Values estimated by a neural network (not calculations).

| formula | space group | system | method | remark | result |
|---|---|---|---|---|---|
| rock salt nickel oxide | - | V<sub>Ni</sub> migration, ion charge: 2, path: the easiest | ML-r2SCAN on a learned potential's paths | - | migration barrier 2.0 eV |
| In<sub>0.3125</sub>Al<sub>0.5625</sub>Ga<sub>0.125</sub>Sb/Cd<sub>x</sub>Mg<sub>1−x</sub>S (x = 0.625) grown on InP(001) | - | - | ML-HSE06+SOC | this method failed a lab check | conduction-band offset (second layer minus the first layer) -0.5 eV |
| InAs<sub>1−x</sub>P<sub>x</sub> (x = 0.8125)/In<sub>x</sub>Al<sub>1−x</sub>As (x = 0.875) grown on InAs(001) | - | - | ML-HSE06+SOC | this method failed a lab check | conduction-band offset (second layer minus the first layer) -0.2 eV |
| Ta<sub>2</sub>V<sub>3</sub>Os | P6<sub>3</sub>/mmc | - | ML-r2SCAN meta-GGA | - | predicted energy band gap 0.0 eV |